Predictions of a model fitted to DFT for materials that may not exist (not first-principles results).

With ML-r2SCAN+rVV10, we obtain for TeBr [C2/m, monoclinic] a conduction-band effective mass of 0.34 mₑ.
Calculations on Cs5La2Bi3Te6S4 [C2/c] with ML-r2SCAN+rVV10 yield a conduction-band effective mass of 0.43 mₑ.
Calculations on La2ZnNiS5 [Pbcm, orthorhombic] with ML-HSE06 with spin-orbit coupling where it matters, over all directions yield a conduction-band effective mass of 1.06 mₑ.
Calculations on ordered Na1.5Li0.5Te [P-4m2, tetragonal] with ML-r2SCAN+rVV10 yield a conduction-band effective mass of 0.252 mₑ.
With ML-r2SCAN, we obtain for Mg2ScCu3SiTe3S4 [P1] a conduction-band effective mass of 1.12 mₑ.
Calculations on ordered Mg0.75Hg0.25O [P2_1/m, monoclinic] with ML-r2SCAN yield a conduction-band effective mass of 0.38 mₑ.
With ML-r2SCAN, we obtain for Rb3(SeO4)Br [I4/mcm, tetragonal] a conduction-band effective mass of 0.52 mₑ.
Calculations on CeTbH2Br4 [P-6m2] with ML-r2SCAN+rVV10 yield a conduction-band effective mass of 33 mₑ.
With ML-r2SCAN, we obtain for ZnSrBi4O8 [R3m, rhombohedral] a conduction-band effective mass of 0.70 mₑ.
Calculations on Sr9Ac4Mg3Sb12 [R-3, rhombohedral] with ML-r2SCAN+rVV10, without spin-orbit coupling, over all directions yield a conduction-band effective mass of 0.58 mₑ.
Calculations on C22H16S [P-1] with ML-r2SCAN+rVV10 yield a conduction-band effective mass of 5.0 mₑ.
Calculations on ScCuPaSe3 [Cmcm] with ML-r2SCAN+rVV10 yield a conduction-band effective mass of 1.36 mₑ.